A fitted model's guesses for real and hypothetical materials (not first-principles results)

Task: estimate the ML-r²SCAN+rVV10 with HSE06 band edges result for orthorhombic GeAsSe(001) on top of tetragonal PbTiO3(100).
Answer: valence band offset ΔE_v (positive if lower in PbTiO3) -0.5 eV

Q: What does ML-r²SCAN+rVV10 with HSE06 band edges give for tetragonal Cu2ZnSnSe4(100) on top of orthorhombic Ca3SiO(110)?
A: The valence band offset ΔE_v (positive if lower in Ca3SiO) is -0.8 eV.

Q: What does ML-r²SCAN+rVV10 with HSE06 band edges give for orthorhombic BaAu2P4(011) on top of cubic Si(111), coincidence cell 2?
A: The valence band offset ΔE_v (positive if lower in Si) is 0.0 eV.

Q: What does ML-r²SCAN+rVV10 with HSE06 band edges give for tetragonal GeO2(100) on top of orthorhombic CsS(101)?
A: The valence band offset ΔE_v (positive if lower in CsS) is -3.5 eV.